Estimated by a model fitted to DFT

Within ML-predicted r2SCAN+rVV10, P4/mmm NbRu(101) on I-43m Pd16S7(110) is found to have a separation work of 4 J/m^2.

the Ni(111)–WB(112) interface was studied in ML-predicted r2SCAN+rVV10 (remark: this method has passed no lab check, and failed one on pairs that react), where its ideal work of separation (W_sep) equals 4.49 J/m^2.

Within ML-predicted r2SCAN+rVV10, oP10-CrB4(101) deposited on hexagonal Ti(10-11) is found to have a separation work of 5.26 J/m^2.

Fm-3m Ag(110) on P63/mmc Ti(0001) was studied in ML-predicted r2SCAN+rVV10, where its separation work equals 2.92 J/m^2.

tetragonal Ba3In2O6(001) deposited on orthorhombic SiSe2(110) was studied in ML-predicted r2SCAN+rVV10, where its separation work equals 0.24 J/m^2.

Within ML-predicted r2SCAN+rVV10, P63/mmc Ti(10-10) on Pm-3m TbZn(110) is found to have a separation work of 3.11 J/m^2.

Within ML-predicted r2SCAN+rVV10, cubic AuZn(100) deposited on trigonal ZrS2(0001) (remark: this method failed a lab check: work of separation) is found to have a separation work of 1.11 J/m^2.

Within ML-predicted r2SCAN+rVV10, face-centered cubic Ag(100) deposited on stannite Cu2CdGeTe4(001) (remark: this method failed a lab check: work of separation) is found to have a separation work of 1.04 J/m^2.

cubic SrPd2(100) deposited on tetragonal Cu2ZnGeSe4(001) was studied in ML-predicted r2SCAN+rVV10 (remark: this method failed a lab check: work of separation), where its separation work equals 2.01 J/m^2.

hexagonal Ho(0001) deposited on orthorhombic Sr2Ge(100) was studied in ML-predicted r2SCAN+rVV10 (remark: this method failed a lab check: work of separation), where its separation work equals 1.38 J/m^2.

Cmcm Hf3AlN(001) on P63/mmc PtSn(10-10) was studied in ML-predicted r2SCAN+rVV10, where its separation work equals 2.84 J/m^2.

tetragonal MoSi2(001) deposited on orthorhombic AlGaN2(010) [wurtzite (10-10)] was studied in ML-predicted r2SCAN+rVV10 (remark: this method failed a lab check: work of separation), where its separation work equals 2.95 J/m^2.